Surrogate-model predictions

1. tetragonal In2S3(001)/orthorhombic MoO3(100): estimated r2SCAN+rVV10 separation work 0.35 J m⁻²
2. Fm-3m InTe(100) on Cmcm CaSO4(010): estimated r2SCAN+rVV10 (remark: this method failed a lab check: work of separation) separation work 0.25 J m⁻²
3. tetragonal NbP(001)/tetragonal Zr2Si(001): estimated r2SCAN+rVV10 separation work 4.72 J m⁻²
4. Pd(111) on Al-terminated 211 MAX-structured Ti2AlN(0001): estimated r2SCAN+rVV10 (remark: this method has passed no lab check, and failed one on pairs that react) ideal work of separation (W_sep) 4.63 J m⁻²
5. cubic V3Sb(100)/cubic Ca3SnO(100): estimated r2SCAN+rVV10 (remark: this method failed a lab check: work of separation) separation work 1.6 J m⁻²
6. cubic Co2MnAl(100)/trigonal ZrTe2(0001): estimated r2SCAN+rVV10 separation work 1.43 J m⁻²
7. cubic NaI(100)/monoclinic InNbO4(010): estimated r2SCAN+rVV10 separation work 0.38 J m⁻²
8. Cmcm HfGe2(010) on I4/mmm Gd2BiO2(103): estimated r2SCAN+rVV10 separation work 1.68 J m⁻²
9. Im-3m Nb(110) on Pnma CsPbBr3(010): estimated r2SCAN+rVV10 (remark: this method failed a lab check: work of separation) separation work 1.64 J m⁻²
10. cubic VRh3(100)/cubic CoAl(100): estimated r2SCAN+rVV10 separation work 5.52 J m⁻²
11. cubic YH2(111)/cubic AuZn(111): estimated r2SCAN+rVV10 separation work 1.97 J m⁻²
12. hexagonal AuSn(0001)/tetragonal TaRu(101): estimated r2SCAN+rVV10 separation work 2.72 J m⁻²
13. P63/mmc Hf2S(0001) on P63mc ZnO(11-20): estimated r2SCAN+rVV10 (remark: this method failed a lab check: work of separation) separation work 3.62 J m⁻²
14. tetragonal Ta2Si(211)/cubic Pt(110): estimated r2SCAN+rVV10 separation work 5.38 J m⁻²
15. hexagonal Nb3S4(10-10)/cubic CdTe(110): estimated r2SCAN+rVV10 (remark: this method failed a lab check: work of separation) separation work 1.02 J m⁻²
16. I4/mcm Mo2B(211) on Pm-3m KMgF3(100): estimated r2SCAN+rVV10 (remark: this method failed a lab check: work of separation) separation work 0.69 J m⁻²
17. tetragonal MnIr(110)/tetragonal TaO2(110): estimated r2SCAN+rVV10 separation work 2.17 J m⁻²
18. W(100) (Pm-3n)/orthorhombic ZrSi2(010): estimated r2SCAN+rVV10 separation work 5.59 J m⁻²
19. tetragonal Ta3B2(100)/cubic Al(100): estimated r2SCAN+rVV10 separation work 4.09 J m⁻²
20. Pm-3m MgAu(110) on P21/m Nb2Se3(10-1): estimated r2SCAN+rVV10 separation work 0.89 J m⁻²
21. trigonal PtS2(0001)/rhombohedral SmSI(0001): estimated r2SCAN+rVV10 separation work 0.2 J m⁻²
22. Ce(111) on CuAl2-structured Ta2Si(112): estimated r2SCAN+rVV10 (remark: this method has passed no lab check, and failed one on pairs that react) ideal work of separation (W_sep) 3.34 J m⁻²
23. hexagonal Zr5Ge3(10-10)/rhombohedral KHoS2(10-14): estimated r2SCAN+rVV10 (remark: this method failed a lab check: work of separation) separation work 1.62 J m⁻²
24. R-3m NaTmS2(0001) on Pnma YF3(101): estimated r2SCAN+rVV10 separation work 0.58 J m⁻²
25. Pm-3n W(110) on Pnma LaYO3(001): estimated r2SCAN+rVV10 (remark: this method failed a lab check: work of separation) separation work 2.37 J m⁻²
26. Cmcm BaPdS2(010) on Pmc21 InGaN2(110) [wurtzite (10-10)]: estimated r2SCAN+rVV10 separation work 1.6 J m⁻²
27. Pm-3m NiAl(110) on P63/mmc TaS2(0001): estimated r2SCAN+rVV10 separation work 1.37 J m⁻²
28. Pnma TiSi(110) on P63/mmc Mg(10-11): estimated r2SCAN+rVV10 separation work 1.78 J m⁻²
29. trigonal SrMg2Sb2(0001)/hexagonal WS2(0001): estimated r2SCAN+rVV10 separation work 0.41 J m⁻²
30. cubic Nb3Pt(111)/hexagonal NbAu2(10-10): estimated r2SCAN+rVV10 separation work 4.9 J m⁻²
31. P-3m1 Er2O2Se(0001) on P-3m1 BaMg2As2(0001): estimated r2SCAN+rVV10 separation work 1.01 J m⁻²
32. cubic HfC(100)/cubic RhSi(111): estimated r2SCAN+rVV10 separation work 3.21 J m⁻²